Rough figures, taken from calculations and perturbed at random.

Applied to O replacing N next to C replacing N in wurtzite aluminum nitride (P63mc), approximate hybrid DFT (HSE06) gives the binding energy Eb (energy cost of separating the pair) for (C(N)–O(N))^× from C(N)′ + O(N)^• as 0.9 eV.
In this work, the single-vacancy formation energy for Ge migration by the vacancy mechanism in Mo (Im-3m, bcc, on Mo's site, paired with a vacancy of Mo) at the approximate DFT (r2SCAN) level is about 3.0 eV.
Property: binding energy Eb (energy cost of separating the pair) for Fermi energy at mid-gap; system: Se replacing As next to an As antisite on the Ga site in zinc-blende gallium arsenide (F-43m); approximate hybrid DFT (HSE06) value: about 0.7 eV.
When substitutional Sn on Ge or Si sites at the Si0.5Ge0.5/Si(111) interface (1.95×10¹⁴ per cm²) (remark: the alloy is an ordered stand-in) is treated with approximate DFT (r2SCAN), the segregation energy from bulk Si is -0.09 eV.
Using approximate hybrid DFT (HSE06), we find that the binding energy Eb (energy cost of separating the pair) for neutral defects for Y replacing Zr next to Sc replacing Hf in HZO (HfZrO4) (Pc, an ordered alloy) is 0.2 eV.
The approximate hybrid DFT (HSE06) number for the binding energy Eb (energy cost of separating the pair) for neutral defects of Si replacing Ga next to C replacing Ga in wurtzite gallium nitride is 0.20 eV.
In the case of GaP/AlP0.9375Sb0.0625 on GaP(001), the conduction band step from GaP to AlP0.9375Sb0.0625 from approximate HSE06 + SOC is about -0.78 eV.
This section concerns the Mo Σ5(310) grain boundary with substitutional P at the tight site, whose GB segregation energy E_seg per defect in approximate r²SCAN (Ansatz, relaxing) is -2.57 eV.
System: N replacing O next to Ca replacing Hf in monoclinic hafnium oxide; functional: approximate DFT (r2SCAN); energy of the lowest-lying structure found with net charge -3 and pair distance 4.24 Å, referenced to the closest pair: about -0.55 eV.
According to approximate DFT (r2SCAN), the impurity-vacancy binding energy (positive for attraction) for the vanadium–vacancy pair moving on the Mo sublattice in bcc molybdenum equals 0.0 eV.
What does approximate DFT (r2SCAN) give for the metastable charge-state transition level (0/−) referenced to the VBM of Ba on Hf's site next to C on O's site in monoclinic HfO2 (P21/c)? about 2.2 eV.
Density functional theory with approximate DFT (r2SCAN) puts the three-dimensional migration energy for the As–vacancy pair moving on the Si sublattice in 3C-silicon carbide (q=0, unpaired electrons: 1) at 4.8 eV.
In approximate r²SCAN+rVV10 with HSE06 band edges, the valence band step from ZrO2 to ZnGeO3 associated with a rhombohedral ZnGeO3(0001)/tetragonal ZrO2(001) heterostructure is 1.17 eV.
